# Neural-network predictions for real and hypothetical materials

Calculations on the (102) facet of Mg2NI [Pbca] with ML-r²SCAN+rVV10 yield an ionization potential of 4.7 eV.
With ML-r²SCAN+rVV10, we obtain for the (0001) surface of LaGaTe2 [R-3m] an ionization potential of 4.6 eV.
With ML-r²SCAN+rVV10, we obtain for the (0001) facet of Tl2WO4 (thallium tungstate) [P-3m1] an ionization potential of 5.8 eV.
Calculations on the (11-22) surface of La3Ca3N5 [P63/mmc] with ML-DFT (r2SCAN) yield an ionization potential of 2.3 eV.
With ML-DFT (r2SCAN), we obtain for the (101) facet of K2Cs4Be2O5 [P4_2/mnm] an ionization potential of 2.1 eV.
With ML-DFT (r2SCAN), we obtain for the (-113) surface of Rb4TiO4 [P-1] an ionization potential of 3.0 eV.
Calculations on the (112) facet of CdZnS2 [P-4m2] with ML-r²SCAN+rVV10 yield an ionization potential of 6.3 eV.
With ML-r²SCAN+U, we obtain for the (121) surface of Ca2GdTa2CrO10 [Pnma] an ionization potential of 5.5 eV.
Calculations on the (001) facet of Cd2GeO4 (cadmium orthogermanate) [Pnma] with ML-DFT (r2SCAN) yield an ionization potential of 6.5 eV.
With ML-DFT (r2SCAN), we obtain for the (111) facet of Pb8Ti15SiO48 [Cm] an ionization potential of 7.2 eV.
Calculations on the (11-20) facet of Ag3AuS2 [R32] with ML-r²SCAN+rVV10 yield an ionization potential of 5.6 eV.
Calculations on the (100) facet of La2P2Se6 [P2_1/c] with ML-DFT (r2SCAN) yield an ionization potential of 5.5 eV.
With ML-DFT (r2SCAN), we obtain for the (011) facet of BaSeO4 (barium selenate) [P2_1/c] an ionization potential of 7.4 eV.
With ML-r²SCAN+rVV10, we obtain for the (0001) surface of GeSe [R-3m] an ionization potential of 4.6 eV.
With ML-DFT (r2SCAN), we obtain for the (11-1) facet of HfZr2N4 [Cc] an ionization potential of 4.8 eV.
With ML-DFT (r2SCAN), we obtain for the (11-20) facet of Mn3In2Te3O18 [R32] an ionization potential of 7.4 eV.